Machine-learning estimates (not calculations):

Compound & Symmetry & System & Theory & Remark & Result \\
\hline
MgAg5 & C2/m & - & ML-r²SCAN & - & bare plasma frequency ω$_{pl}$ 8.3 eV \\
triclinic Sm$_{3}$O$_{3}$(OH)$_{3}$·H$_{2}$O & P1 & - & ML-r2SCAN+U+rVV10 & - & bulk elastic modulus 85 GPa \\
orthorhombic BaCdS$_{2}$ & Pnma & (100) slab, from the bulk band edges & ML-r²SCAN & - & ionisation energy 5.7 eV \\
molybdenum(110) on a lithium oxide (111) substrate & - & - & ML-r2SCAN+rVV10 with HSE06 band edges & - & n-type Schottky barrier 4.8 eV \\
junction between barium stannate and lead titanate grown on BaSn$_{0.75}$Ge$_{0.25}$O$_{3}$(001) & - & - & an ML model of a dielectric-dependent hybrid+SOC & this method failed a lab check & VBO (first layer − the second layer) -1.6 eV \\
amorphous Si80Ti10Ge10 oxide & - & - & ML-r2SCAN+rVV10 & a learned potential made the glass & ρ 2.4 g/cc \\
thallium(0001) on a BaO-terminated barium stannate (001) substrate & - & - & ML-r2SCAN+rVV10 with HSE06 band edges & - & n-type Schottky barrier -0.1 eV \\
a-Ni$_{50}$Nb$_{23}$Sb$_{5}$N$_{22}$ & - & - & ML-r²SCAN & a learned potential made the glass; the modulus is about 15% above a fully relaxed glass's & E-modulus 133 GPa \\